Machine-learning estimates (not simulated directly).

Task: estimate the ML-r2SCAN+rVV10 with HSE06 band edges result for Fm-3m LaN(100) on Pnma SnSe(100).
Answer: CBM of LaN relative to SnSe -0.7 eV

Q: What does ML-r2SCAN+rVV10 with HSE06 band edges give for the tetragonal SnO(001)/CaFe2O4-type SrY2O4(001) heterojunction?
A: The CBM of SnO relative to SrY2O4 is -2.6 eV.

Q: What does ML-r2SCAN+rVV10 with HSE06 band edges give for the rhombohedral NaBiO3(0001)/tetragonal KAgO(101) heterojunction?
A: The CBM of NaBiO3 relative to KAgO is -2.4 eV.

Task: estimate the ML-r2SCAN+rVV10 with HSE06 band edges result for Fm-3m SrSe(100) on P63mc CdSe(10-10).
Answer: CBM of SrSe relative to CdSe 1.4 eV

Task: estimate the ML-r2SCAN+rVV10 with HSE06 band edges result for the orthorhombic ZrGeTe4(010)/rhombohedral Ga2O3(0001) heterojunction.
Answer: CBM of ZrGeTe4 relative to Ga2O3 -1.7 eV

Task: estimate the ML-r2SCAN+rVV10 with HSE06 band edges result for Fm-3m RbH(100) on P3221 SiO2(01-11).
Answer: CBM of RbH relative to SiO2 0.5 eV

Q: What does ML-r2SCAN+rVV10 with HSE06 band edges give for the trigonal BaMg2P2(10-11)/orthorhombic Sr2PdO3(001) heterojunction?
A: The CBM of BaMg2P2 relative to Sr2PdO3 is 0.8 eV.

Task: estimate the ML-r2SCAN+rVV10 with HSE06 band edges result for the cubic Li2Te(111)/hexagonal ZnO(10-10) heterojunction.
Answer: CBM of Li2Te relative to ZnO 1.8 eV